A fitted model's guesses

Calculations on the interface of InGaAs (In content 37.5%) with GaAs on a (110) InP substrate with ML-HSE06 + SOC yield an estimated bandgap of GaAs of 0.544 eV.
Calculations on the interface of In0.5Al0.1875Ga0.3125As with InGaP (In content 50%) on a (001) GaAs substrate with ML-HSE06 + SOC yield an estimated bandgap of In0.5Ga0.5P of 1.94 eV.
Calculations on the interface of InGaSb (In content 18.75%) with InAlP (In content 62.5%) on a (001) GaAs substrate with ML-HSE06 + SOC yield an estimated bandgap of In0.625Al0.375P of 2.17 eV.
With ML-HSE06 + SOC, we obtain for the interface of AlGaP (Al content 37.5%) with AlGaP (Al content 87.5%) on a (001) GaAs0.375P0.625 substrate an estimated bandgap of Al0.875Ga0.125P of 2.12 eV.
With ML-HSE06 + SOC, we obtain for the interface of GaAsSb (Sb content 18.75%) with AlAsP (P content 18.75%) on a (001) GaAs substrate an estimated bandgap of AlAs0.8125P0.1875 of 1.96 eV.
With ML-HSE06 + SOC, we obtain for In0.75Ga0.25As0.5P0.5/AlAs0.6875P0.3125 on GaAs(001) an estimated bandgap of AlAs0.6875P0.3125 of 1.93 eV.
With ML-HSE06 + SOC, we obtain for the interface of Zn0.5625Mg0.4375Se0.9375Te0.0625 with In0.5625Al0.1875Ga0.25As on a (001) InP substrate an estimated bandgap of In0.5625Al0.1875Ga0.25As of 0.90 eV.
Calculations on GaAs/Zn0.1875Cd0.8125S on AlP0.75Sb0.25(001) with ML-HSE06 + SOC yield an estimated bandgap of Zn0.1875Cd0.8125S of 2.19 eV.
With ML-HSE06 + SOC, we obtain for the interface of GaAsSb (Sb content 31.25%) with SiGe (Ge content 12.5%) on a (110) Ge substrate an estimated bandgap of Si0.875Ge0.125 of 0.91 eV.
With ML-HSE06 + SOC, we obtain for In0.3125Ga0.6875As/In0.125Al0.875As on GaAs(001) an estimated bandgap of In0.125Al0.875As of 1.86 eV.
With ML-HSE06 + SOC, we obtain for the interface of In0.5625Al0.4375As0.3125Sb0.6875 with InGaAs (In content 68.75%) on a (001) In0.375Al0.625Sb substrate an estimated bandgap of In0.6875Ga0.3125As of 0.131 eV.
Calculations on the interface of SiGe (Ge content 53.125%) with GaP on a (110) In0.375Ga0.625As substrate with ML-HSE06 + SOC yield an estimated bandgap of GaP of 1.02 eV.
With ML-HSE06 + SOC, we obtain for Si0.09375Ge0.90625/Si0.5Ge0.5 on Ge(110) an estimated bandgap of Si0.5Ge0.5 of 0.90 eV.
Calculations on the interface of In0.1875Ga0.8125As0.6875Sb0.3125 with In0.3125Al0.5Ga0.1875As on a (001) In0.25Ga0.75As substrate with ML-HSE06 + SOC yield an estimated bandgap of In0.3125Al0.5Ga0.1875As of 1.59 eV.
With ML-HSE06 + SOC, we obtain for the interface of In0.0625Al0.9375As0.5P0.5 with Hg0.125Zn0.875S0.0625Se0.9375 on a (001) GaP substrate an estimated bandgap of Hg0.125Zn0.875S0.0625Se0.9375 of 1.91 eV.
Calculations on the interface of CdSe with CdTe on a (001) CdTe substrate with ML-HSE06 + SOC yield an estimated bandgap of CdTe of 1.25 eV.
With ML-HSE06 + SOC, we obtain for the interface of ZnCdSe (Zn content 31.25%) with In0.0625Al0.9375As0.5625Sb0.4375 on a (001) InP substrate an estimated bandgap of In0.0625Al0.9375As0.5625Sb0.4375 of 1.59 eV.
With ML-HSE06 + SOC, we obtain for Mg0.3125Zn0.6875O/Mg0.1875Cd0.1875Zn0.625O on ZnO(10−10) an estimated bandgap of Mg0.1875Cd0.1875Zn0.625O of 2.45 eV.
Calculations on the interface of Hg0.625Zn0.0625Mg0.3125S with CdSSe (Se content 93.75%) on a (001) In0.375Al0.625As substrate with ML-HSE06 + SOC yield an estimated bandgap of CdS0.0625Se0.9375 of 1.34 eV.
Calculations on the interface of HgCdSe (Hg content 18.75%) with GaAsSb (Sb content 56.25%) on a (001) GaSb substrate with ML-HSE06 + SOC yield an estimated bandgap of GaAs0.4375Sb0.5625 of 0.346 eV.
Calculations on the interface of Al0.0625Ga0.9375As0.5625Sb0.4375 with In0.25Al0.75As0.875P0.125 on a (001) In0.125Ga0.875As substrate with ML-HSE06 + SOC yield an estimated bandgap of In0.25Al0.75As0.875P0.125 of 1.93 eV.
With ML-HSE06 + SOC, we obtain for the interface of In0.25Ga0.75As0.3125Sb0.6875 with InAsSb (Sb content 18.75%) on a (001) GaSb substrate an estimated bandgap of InAs0.8125Sb0.1875 of 0.108 eV.
With ML-HSE06 + SOC, we obtain for the interface of InP with In0.75Ga0.25As0.1875P0.8125 on a (001) InP substrate an estimated bandgap of In0.75Ga0.25As0.1875P0.8125 of 1.20 eV.
With ML-HSE06 + SOC, we obtain for AlAs/In0.4375Al0.1875Ga0.375As0.6875Sb0.3125 on InP(001) an estimated bandgap of In0.4375Al0.1875Ga0.375As0.6875Sb0.3125 of 0.68 eV.